Surrogate-model predictions

compound	functional	remark	work of separation [J/m²]
HfMo$_2$ (110)/WSi$_2$ (001) interface	surrogate r2SCAN+rVV10	-	4.65
Ni$_3$Sn$_4$ (001)/Co$_2$MnSn (111) interface	surrogate r2SCAN+rVV10	-	3.44
Pt (100)/CuAl$_2$ (101) interface	surrogate r2SCAN+rVV10	-	4.98
Ti$_4$O$_5$ (101)/TaS$_3$ (10$\bar{1}$) interface	surrogate r2SCAN+rVV10	-	2.88
B$_6$O (01$\bar{1}$2)/rhombohedral LaAlO$_3$ (01$\bar{1}$2) interface	surrogate r2SCAN+rVV10	-	2.45
LaS (100)/NdSb (100) interface	surrogate r2SCAN+rVV10	-	0.78
rhombohedral MoS$_2$ (0001)/6H SiC (0001)A interface	surrogate r2SCAN+rVV10	-	1.15
MgSe (100)/NaMgF$_3$ (010) interface	surrogate r2SCAN+rVV10	-	0.94
Fm-3m PtIn2(111) on R-3m NaLuS2(0001)	surrogate r2SCAN+rVV10	this method failed a lab check: work of separation	0.56
Fm-3m Au(110) on C2/m Nb2Se(001)	surrogate r2SCAN+rVV10	-	1.43
LaRu$_2$ (100)/SrS (100) interface	surrogate r2SCAN+rVV10	this method failed a lab check: work of separation	1.09
YF$_3$ (111)/As$_2$Te$_3$ (001) interface	surrogate r2SCAN+rVV10	-	0.37
Fm-3m Cs2ZrCl6(110) on Cc Cu2GeS3(010)	surrogate r2SCAN+rVV10	-	0.27
V$_3$S (100)/HfRu (110) interface	surrogate r2SCAN+rVV10	-	3.74
Cu$_3$Au (111) deposited on LaInO$_3$ (010) (orthorhombic perovskite structure)	surrogate r2SCAN+rVV10	this method failed a lab check: a work of adhesion's change between two substrates	1.89
P-3m1 BaMg2P2(0001) on P63mc GaN(0001)A	surrogate r2SCAN+rVV10	-	2.16
TaNi$_3$ (100)/BaI$_2$ (101) interface	surrogate r2SCAN+rVV10	this method failed a lab check: work of separation	0.93
Ni(111) on YAlO3(001) (orthorhombic perovskite structure)	surrogate r2SCAN+rVV10	this method failed a lab check: a work of adhesion's change between two substrates	1.63
Ir (100)/LaMg$_3$ (111) interface	surrogate r2SCAN+rVV10	-	4.35
Cu$_2$SnTe$_3$ (101)/ZrS$_2$ (0001) interface	surrogate r2SCAN+rVV10	this method failed a lab check: work of separation	0.39
LiBr (100)/Cu$_2$CdSiTe$_4$ (103) interface	surrogate r2SCAN+rVV10	-	0.21
HfC (100)/Ba$_4$Sb$_2$O (101) interface	surrogate r2SCAN+rVV10	this method failed a lab check: work of separation	0.84
Ti (0001) deposited on Mo$_2$B (101) (CuAl2 structure)	surrogate r2SCAN+rVV10	this method has passed no lab check, and failed one on pairs that react	5.17
LiZn (111)/ScPd$_3$ (111) interface	surrogate r2SCAN+rVV10	-	2.19